Machine-learning estimates for known or invented materials (not simulated directly):

[ML-r2SCAN meta-GGA] amorphous SiO2/HfO2 with an oxide layer of 50% Nb and 50% Zr (remark: a learned potential made the glass; this method failed a lab check; the HfO2 is largely crystalline): threshold shift = -0.114 V
[ML-r2SCAN meta-GGA] a-SiO2/a-HfO2 heterostructure with a ternary oxide interlayer of 50 cation% Gd and 50 cation% V (remark: a learned potential made the glass; this method failed a lab check; the HfO2 is largely crystalline): threshold shift = -0.259 V
[ML-r2SCAN meta-GGA] a-SiO2/a-HfO2 heterostructure with a ternary oxide interlayer of 50 cation% Th and 50 cation% Ti (remark: a learned potential made the glass; this method failed a lab check; the HfO2 is largely crystalline): threshold shift = -0.218 V
[ML-r2SCAN meta-GGA] a-SiO2/a-HfO2 heterostructure with a ternary oxide interlayer of 75 cation% B and 25 cation% In (remark: a learned potential made the glass; this method failed a lab check; the HfO2 is largely crystalline): threshold shift = -0.127 V